# ML estimates for materials that may not exist (not calculations)

We ran ML-HSE06 on Sr$_2$AgSn [Fm-3m] and found that its predicted bandgap is 0.00 eV. We ran ML-r2SCAN+rVV10 with HSE06 band edges on Pb(001) on Si-ended La2SiO5(010) (X1 oxyorthosilicate structure) and found that its n-type Schottky barrier is 2.26 eV. When Mg$_3$Pd$_7$As$_4$ [C2/m] is calculated with ML-r2SCAN, the predicted bandgap is 0.00 eV. When Te vacancy in Cu2CdSiTe4 [I-42m] is calculated with ML-HSE06 (remark: further charges may be stable), the (0/-1) thermodynamic transition level above the valence band edge is 0.99 eV. When the (1 0 0) facet of AlZn$_{27}$Co$_2$Ag$_2$Au$_4$ [I-4m2] is calculated with ML-r2SCAN, the surface formation energy is 1.02 J m-2. When K2CaNpSe4 [P2/m] is calculated with ML-GW (G0W0@HSE06), the predicted bandgap is 2.60 eV. When the La$_2$Zr$_2$O$_7$(110)/SrH$_2$(011) interface is calculated with ML-r2SCAN+rVV10 with HSE06 band edges, the VBO (La$_2$Zr$_2$O$_7$ relative to SrH$_2$) is -1.40 eV. When Na$_2$Cu$_2$MgZnTe$_4$ [P2$_1$/m] is calculated with ML-DD-r2SCANH with spin-orbit coupling, the predicted bandgap is 1.76 eV.